ML-r2SCAN+rVV10 predicts that alumina (0001) [R-3c]/strontium sulfide (11-20) [P63mc] (remark: this method failed a lab check) has an interfacial work of separation of 1.39 J m⁻².

ML-r2SCAN+rVV10 with HSE06 band edges gives a copper (111) coating on α-cristobalite-structured silica (111) a barrier height ΦBn of 4.81 eV.

ML-r2SCAN+rVV10 predicts that monolayer phosphorene/Ti3C2Cl2 has an unrelaxed W_sep of 0.26 J m⁻².

ML-HSE06 with spin–orbit coupling gives the junction between aluminum arsenide and In0.125Al0.875As0.9375P0.0625 grown on In0.25Ga0.75P(001) (remark: this method failed a lab check) an electron barrier from AlAs into In0.125Al0.875As0.9375P0.0625 of 0.00 eV.